Rough figures, taken from calculations and perturbed at random

approximate HSE06 predicts that Ti on Hf's site next to interstitial N in monoclinic HfO2 [P21/c] (remark: Ti_Hf–N_i can rearrange into a lower defect; N_i can rearrange into a lower defect) has a binding energy Eb for Ti_Hf (q = 0) + N_i (q = +2) → (Ti_Hf–N_i) (q = +2) (isolated defects minus complex) of 0.44 eV.
approximate HSE06 gives Ga_Al–H_i in theta-Al2O3 [C2/m, no. 12] a binding energy Eb for Fermi level at the valence band maximum (isolated defects minus complex) of 0.12 eV.
approximate HSE06 predicts that Sc_Ga–Sn_Ga in wurtzite GaN has a binding energy Eb for neutral pair from neutral constituents (isolated defects minus complex) of -0.34 eV.